Machine-learning estimates, not calculations

According to ML-predicted r2SCAN+rVV10, the ZnSe₂(100)/BP(100) interface has an ideal work of separation (W_sep) of 2.54 J/m^2.
At the ML-predicted r2SCAN+rVV10 level, the FeCo(110)/CuAlTe₂(110) interface (remark: this method failed a lab check: work of separation) shows an ideal work of separation (W_sep) of 1.87 J/m^2.
According to ML-predicted r2SCAN+rVV10, the Bi₂In₄S₉(001)/Sb₂Se₃(100) interface has an ideal work of separation (W_sep) of 0.48 J/m^2.
According to ML-predicted r2SCAN+rVV10, the NbAs(103)/RbYS₂(0001) interface (remark: this method failed a lab check: work of separation) has an ideal work of separation (W_sep) of 0.32 J/m^2.
At the ML-predicted r2SCAN+rVV10 level, TiN(001) on Ta2O5(111) (B-type pentoxide structure) (remark: this method failed a lab check: a work of adhesion's change between two substrates) shows a separation work of 1.1 J/m^2.
According to ML-predicted r2SCAN+rVV10, the TaAs(001)/TiGe₂(010) interface has an ideal work of separation (W_sep) of 3.35 J/m^2.
According to ML-predicted r2SCAN+rVV10, the ZrRu(110)/BaSi₂O₅(100) interface (remark: this method failed a lab check: work of separation) has an ideal work of separation (W_sep) of 1.05 J/m^2.
According to ML-predicted r2SCAN+rVV10, Fm-3m ScB12(111) on Fm-3m PbSe(111) (remark: this method failed a lab check: work of separation) has an ideal work of separation (W_sep) of 0.83 J/m^2.
According to ML-predicted r2SCAN+rVV10, P63mc InN(11-20) on R-3m SrCN2(01-12) has an ideal work of separation (W_sep) of 0.82 J/m^2.
According to ML-predicted r2SCAN+rVV10, P4/nmm NdSF(001) on P21/m ZrSe3(001) has an ideal work of separation (W_sep) of 0.33 J/m^2.
According to ML-predicted r2SCAN+rVV10, the BaMoO₄(001)/cubic ZnS(110) interface has an ideal work of separation (W_sep) of 0.5 J/m^2.
At the ML-predicted r2SCAN+rVV10 level, the ScSi(010)/ScS(100) interface shows an ideal work of separation (W_sep) of 0.96 J/m^2.
According to ML-predicted r2SCAN+rVV10, P63/mcm Hf5Si3(10-10) on Cmc21 Sr2Nb2O7(010) (remark: this method failed a lab check: work of separation) has an ideal work of separation (W_sep) of 2.67 J/m^2.
At the ML-predicted r2SCAN+rVV10 level, the Sc(0001)–VSi₂(0001) interface (remark: this method has passed no lab check, and failed one on pairs that react) shows a separation work of 3.52 J/m^2.
According to ML-predicted r2SCAN+rVV10, the SrCl₂(110)/cubic SrZrO₃(110) interface has an ideal work of separation (W_sep) of 0.85 J/m^2.
According to ML-predicted r2SCAN+rVV10, the Ho(10-10)/Pd₂Si(11-21) interface has an ideal work of separation (W_sep) of 3.29 J/m^2.
According to ML-predicted r2SCAN+rVV10, the VTc(111)/PtSn(10-10) interface has an ideal work of separation (W_sep) of 3.1 J/m^2.
At the ML-predicted r2SCAN+rVV10 level, the Au(100)/TiS₂(0001) interface (remark: this method failed a lab check: work of separation) shows an ideal work of separation (W_sep) of 1.11 J/m^2.
At the ML-predicted r2SCAN+rVV10 level, I4/mmm Sr2TiO4(110) on P63/mmc LaSeF(10-12) shows an ideal work of separation (W_sep) of 1.16 J/m^2.
According to ML-predicted r2SCAN+rVV10, R-3c Ni3C(11-23) on P-3m1 SnSe2(0001) (remark: this method failed a lab check: work of separation) has an ideal work of separation (W_sep) of 1.87 J/m^2.
At the ML-predicted r2SCAN+rVV10 level, the ScNi₂(111)/GaS(0001) interface (remark: this method failed a lab check: work of separation) shows an ideal work of separation (W_sep) of 1.37 J/m^2.
According to ML-predicted r2SCAN+rVV10, Sc(0001) on Li2CO3(001) (zabuyelite structure) (remark: this method failed a lab check: a work of adhesion's change between two substrates) has a separation work of 0.59 J/m^2.
At the ML-predicted r2SCAN+rVV10 level, P63/mmc PdTe(0001) on P42/mnm MgF2(100) (remark: this method failed a lab check: work of separation) shows an ideal work of separation (W_sep) of 0.23 J/m^2.
According to ML-predicted r2SCAN+rVV10, the RuB₂(001)/CaTiO₃(010) interface (remark: this method failed a lab check: work of separation) has an ideal work of separation (W_sep) of 1.92 J/m^2.
According to ML-predicted r2SCAN+rVV10, the Pd₁₃Te₃(100)/ScSe(100) interface has an ideal work of separation (W_sep) of 2.35 J/m^2.
At the ML-predicted r2SCAN+rVV10 level, the CaO₂H₂(0001)/PbS(100) interface shows an ideal work of separation (W_sep) of 0.34 J/m^2.
At the ML-predicted r2SCAN+rVV10 level, Pm-3m NbRh3(100) on I-42m Cu2ZnSiTe4(001) (remark: this method failed a lab check: work of separation) shows an ideal work of separation (W_sep) of 2.24 J/m^2.
At the ML-predicted r2SCAN+rVV10 level, the TaC(100)/PaAs₂(001) interface shows an ideal work of separation (W_sep) of 1.08 J/m^2.
According to ML-predicted r2SCAN+rVV10, the PbF₂(110)/rhombohedral Al₂O₃(0001) interface has an ideal work of separation (W_sep) of 1.68 J/m^2.
According to ML-predicted r2SCAN+rVV10, the Tm(0001)/LaPt₂(111) interface has an ideal work of separation (W_sep) of 3.07 J/m^2.
According to ML-predicted r2SCAN+rVV10, the Ag(110)/MgSiAs₂(001) interface (remark: this method failed a lab check: work of separation) has an ideal work of separation (W_sep) of 1.35 J/m^2.
At the ML-predicted r2SCAN+rVV10 level, the Pd₅B₂(201)/Ru₄Si₃(010) interface shows an ideal work of separation (W_sep) of 3.56 J/m^2.